At the ML-r2SCAN level, Sc2NTe [R-3m] shows a resistivity at 300 K of 42.9 μΩ cm. At the ML-PBEsol + SOC level, CaAuMg2 [Cmcm] shows a resistivity at 300 K of 15.7 μΩ cm. At the ML-r2SCAN level, SrNi9Ga4 [I4/mcm] shows a resistivity at 300 K of 27.5 μΩ cm. At the ML-r2SCAN level, Y3ZrH8 [P-3m1] shows a resistivity at 300 K of 34.6 μΩ cm. At the ML-r2SCAN level, Ti3Re4C5 [R-3m] shows a resistivity at 300 K of 35.0 μΩ cm. According to ML-r2SCAN, Mn2Ge [P63/mmc] has a resistivity at 300 K of 64 μΩ cm. According to ML-PBEsol, Mn2ZnCo7Re4B8 [P-1] has a resistivity at 300 K of 98 μΩ cm. At the ML-PBEsol level, Y7Ti6Be2Al7Si2 [C2/m] shows a resistivity at 300 K of 164 μΩ cm.